orthorhombic O5V3 in Cmcm, no. 63, neutral O-site vacancy (v(O)), under oxygen-rich conditions; ML-r2SCAN; energy of formation 5.0 eV
trigonal Pb6Ti10Zr in P-31m, no. 162, neutral Pb-site vacancy (VPb), under lead-rich conditions; ML-r2SCAN; energy of formation 2.9 eV
Ag3VO4 in I-42m, neutral O vacancy, O-rich; ML-r2SCAN+rVV10; energy of formation 2.9 eV
Pr3V3C in Fd-3m, neutral V vacancy, V-rich; ML-r2SCAN; energy of formation 1.1 eV
SrMgHf2S6 in C2/m, neutral S vacancy, S-rich; ML-HSE06+D3; energy of formation 4.5 eV
orthorhombic GeO6SnTeW in Cmc21, no. 36, neutral W-site vacancy (VW), under tungsten-rich conditions; ML-r2SCAN+U; energy of formation 9.6 eV
hexagonal ErGa2 in P6/mmm, no. 191, neutral Er-site vacancy (VEr), under erbium-rich conditions; ML-r2SCAN; energy of formation 3.4 eV
monoclinic BiLi6N8Ta in P2, no. 3, neutral N-site vacancy (VN), under nitrogen-rich conditions; ML-HSE06; energy of formation 0.1 eV
trigonal AlC2Ca in P-31m, no. 162, neutral Ca-site vacancy (VCa), under calcium-rich conditions; ML-r2SCAN+rVV10; energy of formation 3.1 eV
monoclinic Bi3Na12Sb7Sc2Te24 in P2/m, no. 10, neutral Te-site vacancy (VTe), under tellurium-rich conditions; ML-r2SCAN+rVV10; energy of formation 1.6 eV
tetragonal AlGa4Zn4 in I4/mmm, no. 139, neutral Ga-site vacancy (VGa), under gallium-rich conditions; ML-r2SCAN; energy of formation 0.0 eV
monoclinic N2Zn in P21/c, no. 14, neutral N-site vacancy (VN), under nitrogen-rich conditions; ML-r2SCAN; energy of formation 1.2 eV